Predictions of a model fitted to DFT for known or invented materials (not simulated directly).

crystal & functional & density [g/cm3] \\
\hline
amorphous Si58Al28Mg14 oxide & an ML model of a learned potential & 2.43 \\